Surrogate-model predictions

Formula; Space group; Case; Method; Result
sinoite (Si2N2O); -; vacancy of N next to interstitial Be; surrogate HSE06; binding energy for E_F pinned at the conduction band's bottom 1.95 eV
C; Fd-3m; K interstitial as a nearest neighbour of Sc at a site normally held by C; surrogate HSE06; binding energy (positive if they attract) (Sc_C(0) + K_i(+1) → Sc_C–K_i(+1)) 1.32 eV